## LiMgTiWO6 in R3
ML-DFT-r2SCAN results
E_form: -2.7 eV per atom